Estimates, from a fitted model

RT ML-estimated Young's modulus of Fe0.9Ni0.1: 200 GPa
RT ML-estimated elastic modulus of ZrTaTiMnPtC5 (Fm-3m): 260 GPa
The accepted ML-estimated elastic modulus E of Ta0.02Zr0.98C is 473 GPa.
"N0.28Mn0.72 (space group Fm-3m, No. 225)","ML-estimated polycrystalline Young's modulus","210 GPa"
Ti0.46Ta0.54C; ML-estimated elastic modulus; 492 GPa